Predictions of a model fitted to DFT for known or invented materials

crystal, symmetry, case, functional, remark, result
"AlSiBOxNy glass (Al:Si:B = 52:28:20, O:N = 62:38)", -, -, ML-r²SCAN, a learned potential made the glass, zero-frequency dielectric constant 7.6
Ca2Cu7Ni3Ru9, P1, -, ML-r²SCAN, -, bulk modulus B_0 169 GPa
Mg0.51Al0.44Ta0.05O1.295 glass, -, -, an ML model of a learned potential, -, mass density ρ_m 3.36 g/cm³
"In0.1875Ga0.8125As0.625P0.375/GaAs, coherently strained to (001)-oriented In0.125Al0.875As", -, -, ML-HSE06 with spin–orbit coupling, this method failed a lab check, valence band lineup (In0.1875Ga0.8125As0.625P0.375 measured from GaAs) -0.14 eV
"amorphous SiO2/HfO2 with an oxide layer of 50% Pm and 50% Sm, at 10.9×10¹⁴ cations/cm²", -, -, ML-r²SCAN, a learned potential made the glass; this method failed a lab check; the HfO2 is largely crystalline, Vth change -0.530 V
film of cubic TbNiSb(110) on hexagonal CrSi2(10-10), -, -, ML-r2SCAN+rVV10, this method failed a lab check, interface separation energy 2.94 J m-2
Rh5Al3, "I4/mcm, no. 140", "Rh diffusion via vacancies, path: the easiest", ML-r2SCAN on a learned potential's paths, -, migration barrier 1.39 eV
Ca2TeMo2S8, "P2, no. 3", -, ML-r²SCAN, -, r2SCAN electronic dielectric constant 8.01
two-layer Ti2SeI2 slab, -, -, ML-r2SCAN+rVV10, this method failed a lab check, separation work 0.255 J m-2
K2AgBiCl6, "Fm-3m, no. 225", (110) facet, ML-RPBE, -, RPBE ΔE_ads(*C) 4.80 eV
YScNbGaC2, "P-3m1, no. 164", (02-23) facet, ML-r²SCAN, -, electron work function 3.22 eV
RbS2AtO8, "C2/m, no. 12", "(001) facet, from the bulk band edges", ML-r²SCAN, -, ionization potential 5.41 eV
CaCd2O3, "P-3m1, no. 164", O-site N, ML-r2SCAN with HSE06 band edges, further charges may be stable, acceptor ionization energy (−/0) 1.67 eV
AgGe2HO5, Pmma, -, ML-HSE06, -, predicted band gap E_g 2.87 eV
GaAl2P3, "Cmc21, no. 36", -, ML-HSE06, -, ε_∞ 7.79
Mn2TiSnO6, "P6322, no. 182", -, ML-HSE06, -, ε_∞ 4.50